Values estimated by a neural network:

crystal, method, remark, interfacial work of separation [J/m²]
NaBr(100)/ScAlCO(10-11) interface, ML-r2SCAN+rVV10, this method failed a lab check, 0.58